These calculated values have been blurred a little, so none is exact

4H-silicon carbide (P63mc, no. 186), vanadium atom occupying a Si lattice site next to a F interstitial defect | approximate HSE06 hybrid DFT | pairing energy for vanadium(Si) (q = +1) + F(i) (q = +1) ⇌ (vanadium(Si)–F(i)) (q = +2) (> 0 is attractive): 1.35 eV
beta-Ga2O3 (C2/m), Cl on O's site next to Ge on Ga's site | approximate HSE06 hybrid DFT | (+2/0) level relative to the valence band maximum: 3.84 eV
tungsten diselenide (P63/mmc, no. 194), Br diffusing interstitially, bulk 2H, charge state +1 | approximate HSE06 hybrid DFT | ΔEm for migration in the (0 0 1) plane: 0.59 eV
α-Al2O3 (R-3c), Ga on Al's site next to Ge on Al's site | approximate HSE06 hybrid DFT | (+1/-1) level's depth below the conduction band minimum: 2.28 eV
cadmium telluride (F-43m, no. 216), Br diffusing interstitially, zinc-blende, charge state -1 | approximate r2SCAN meta-GGA | Em (3D): 0.7 eV
carbon (Fd-3m, no. 227), substitutional Mg | approximate HSE06 hybrid DFT | (-1/-2) level relative to the valence band maximum: 2.46 eV
titanium disilicide (Fddd, no. 70), O diffusing interstitially, C54 | approximate r2SCAN meta-GGA | migration barrier along [1 0 0]: 0.93 eV
gallium nitride (P63mc, no. 186), Al diffusing interstitially, wurtzite, charge state +1 | approximate r2SCAN meta-GGA | ΔEm for migration in the (0 0 1) plane: 1.87 eV
c-indium oxide, N atom occupying an O lattice site next to a Zr atom occupying an In lattice site | approximate HSE06 hybrid DFT | pairing energy for neutral pair from neutral constituents (> 0 is attractive): 1.03 eV
IGZO (P2/m, no. 10), Zn on the Ga site next to a Ga vacancy, an ordered alloy | approximate HSE06 hybrid DFT (remark: the host may rearrange around Zn_Ga–v_Ga(-1)) | (-1/-3) level's depth below the conduction band minimum: 1.66 eV
monoclinic hafnium oxide (P21/c, no. 14), N interstitial defect next to a N interstitial defect | approximate HSE06 hybrid DFT (remark: N_i can rearrange into a lower defect) | pairing energy for neutral pair from neutral constituents (> 0 is attractive): 3.02 eV
MoS2 (P63/mmc), N migration by the interstitial mechanism, bulk 2H, charge -1 | approximate r2SCAN meta-GGA | ΔEm for migration in the (0 0 1) plane: 2.54 eV
beta-Si3N4 (P63/m), vacancy of N next to a vacancy of Si | approximate HSE06 hybrid DFT | (+1/0) level relative to the valence band maximum: 1.16 eV
alpha-quartz SiO2 (P3221), Hf on Si's site next to S on O's site | approximate HSE06 hybrid DFT (remark: the host may rearrange around Hf_Si–S_O(+2)) | (+2/+1) level relative to the valence band maximum: 1.43 eV
scandium oxide (Ia-3, no. 206), Sn diffusing interstitially, bixbyite, charge state +4 | approximate r2SCAN meta-GGA | Em (3D): 2.72 eV
hafnium silicate (I41/amd, no. 141), C diffusing interstitially, zircon-type, charge state -2 | approximate r2SCAN meta-GGA | migration barrier along [1 0 0]: 1.2 eV
titanium dioxide (I41/amd, no. 141), S diffusing interstitially, anatase, charge state +2 | approximate r2SCAN meta-GGA | Em (3D): 1.21 eV
zinc-blende indium phosphide (F-43m, no. 216), S atom occupying a P lattice site next to a Si atom occupying an In lattice site | approximate HSE06 hybrid DFT | pairing energy for S(P) (q = +1) + Si(In) (q = +1) + e⁻ ⇌ (S(P)–Si(In)) (q = +1) (> 0 is attractive): -0.19 eV
cubic gallium phosphide, Cd atom occupying a Ga lattice site next to a Mg atom occupying a Ga lattice site | approximate HSE06 hybrid DFT | pairing energy for Cd(Ga) (q = -1) + Mg(Ga) (q = -1) ⇌ (Cd(Ga)–Mg(Ga)) (q = -2) (> 0 is attractive): -0.52 eV
zinc selenide (F-43m, no. 216), K diffusing interstitially, zinc-blende, charge state +1 | approximate HSE06 hybrid DFT | Em (3D): 1.04 eV
wurtzite aluminum nitride (P63mc, no. 186), B atom occupying an Al lattice site next to a Ge atom occupying an Al lattice site | approximate HSE06 hybrid DFT | pairing energy for neutral pair from neutral constituents (> 0 is attractive): 1.07 eV
CaF2 (Fm-3m), Sn migration by the interstitial mechanism, fluorite-type, charge 0 | approximate r2SCAN meta-GGA (remark: r2SCAN's barrier changed by -0.34 eV from the smaller supercell to the larger, so it may not be converged in the cell's size) | Em (3D): 0.85 eV
zinc-blende gallium arsenide, B atom occupying a Ga lattice site next to an As vacancy | approximate HSE06 hybrid DFT (remark: B_Ga–v_As can rearrange into a lower defect; v_As can rearrange into a lower defect) | pairing energy for neutral pair from neutral constituents (> 0 is attractive): -0.22 eV
diamond cubic Si (Fd-3m), B on Si's site next to interstitial Ni | approximate HSE06 hybrid DFT | pairing energy for B(Si) (q = -1) + Ni(i) (q = 0) ⇌ (B(Si)–Ni(i)) (q = -1) (> 0 is attractive): 0.11 eV
cuprite cuprous oxide, copper–oxygen divacancy | approximate HSE06 hybrid DFT | (0/-1) level relative to the valence band maximum: 0.61 eV
HfZrO4 (Pc), F on O's site next to a vacancy of Hf, an ordered alloy | approximate HSE06 hybrid DFT (remark: the host may rearrange around F_O–v_Hf(0); F_O–v_Hf can rearrange into a lower defect; the host may rearrange around v_Hf(-1); v_Hf can rearrange into a lower defect) | pairing energy for F(O) (q = +1) + V(Hf) (q = -1) ⇌ (F(O)–V(Hf)) (q = 0) (> 0 is attractive): 0.91 eV
monoclinic ZrO2 (P21/c), Hf on Zr's site next to Si on Zr's site | approximate HSE06 hybrid DFT (remark: some electrons of Hf_Zr–Si_Zr(-2) may be the host's own) | (-1/-2) level relative to the valence band maximum: 4.64 eV
cubic boron arsenide (F-43m, no. 216), Si atom occupying a B lattice site next to a B vacancy | approximate HSE06 hybrid DFT | pairing energy for EF at midgap (> 0 is attractive): 1.12 eV